Machine-learning estimates, not calculations

When P42/mnm MnO2(110) on F-43m NbRuSb(110) is calculated with surrogate r²SCAN+rVV10, the work of separation is 2.62 J/m². When Ba2SnO4(001) with a CsBr(110) overlayer is calculated with surrogate r²SCAN+rVV10, the work of separation is 0.44 J/m². We ran surrogate r²SCAN+rVV10 on I4/mcm Nb5Ge3(101) on Fm-3m Co(100) and found that its work of separation is 4.12 J/m². We ran surrogate r²SCAN+rVV10 on PtSn(10-11) with a CoAl(110) overlayer and found that its work of separation is 2.84 J/m². We ran surrogate r²SCAN+rVV10 on Na3Sb(0001) with a W2C(010) overlayer (remark: this method failed a lab check: work of separation) and found that its work of separation is 1.44 J/m². When Zr3Al3C5(0001) with a TiRu(111) overlayer is calculated with surrogate r²SCAN+rVV10, the work of separation is 3.37 J/m². We ran surrogate r²SCAN+rVV10 on a Na(110)/rutile-type RuO2(101) stack (remark: this method has passed no lab check, and failed one on pairs that react) and found that its work of separation is 1.94 J/m². We ran surrogate r²SCAN+rVV10 on TiPtGe(110) with a ZrRh3(100) overlayer (remark: this method failed a lab check: work of separation) and found that its work of separation is 4.27 J/m². When P63/mmc AlTi4N3(0001) on Fm-3m SrF2(111) is calculated with surrogate r²SCAN+rVV10 (remark: this method failed a lab check: work of separation), the work of separation is 0.77 J/m². We ran surrogate r²SCAN+rVV10 on HoHg(110) with a HfIr3(100) overlayer and found that its work of separation is 3.99 J/m². When As2SO6(001) with a Te2SO7(110) overlayer is calculated with surrogate r²SCAN+rVV10, the work of separation is 0.33 J/m². We ran surrogate r²SCAN+rVV10 on Zr(0001) on Y2Si2O7(111) (thortveitite structure) (remark: this method failed a lab check: a work of adhesion's change between two substrates) and found that its work of separation is 1.7 J/m². We ran surrogate r²SCAN+rVV10 on Zr3O(10-11) with a Sn(100) overlayer and found that its work of separation is 2.55 J/m². We ran surrogate r²SCAN+rVV10 on TaB(001) with a Cu3Al(100) overlayer and found that its work of separation is 3.79 J/m². When TaC(100) with a Ti2AlN(10-10) overlayer is calculated with surrogate r²SCAN+rVV10, the work of separation is 1.65 J/m². We ran surrogate r²SCAN+rVV10 on Sb2Te(0001) with a ScPt3(111) overlayer and found that its work of separation is 1.81 J/m². When Fe2B(001) with a MgPd(100) overlayer is calculated with surrogate r²SCAN+rVV10, the work of separation is 3.25 J/m². When I4/mcm Ir3Si(101) on P63/mmc Ta2GaC(0001) is calculated with surrogate r²SCAN+rVV10, the work of separation is 6.49 J/m². When PdAs2(110) with a PtCoO2(01-12) overlayer is calculated with surrogate r²SCAN+rVV10, the work of separation is 1.7 J/m². We ran surrogate r²SCAN+rVV10 on PbCl2(100) with a WB(001) overlayer (remark: this method failed a lab check: work of separation) and found that its work of separation is 1.12 J/m². When an Au(001)/sinoite-type Si2N2O(110) stack is calculated with surrogate r²SCAN+rVV10 (remark: this method failed its lab check), the work of separation is 1.28 J/m². We ran surrogate r²SCAN+rVV10 on Fm-3m PmPo(100) on P42/mnm IrO2(100) and found that its work of separation is 3.03 J/m². When Ge2As2Te5(0001) with a W2C(010) overlayer is calculated with surrogate r²SCAN+rVV10 (remark: this method failed a lab check: work of separation), the work of separation is 2.01 J/m². We ran surrogate r²SCAN+rVV10 on Ge4As2Te7(0001) with an Al(110) overlayer (remark: this method failed a lab check: work of separation) and found that its work of separation is 0.61 J/m².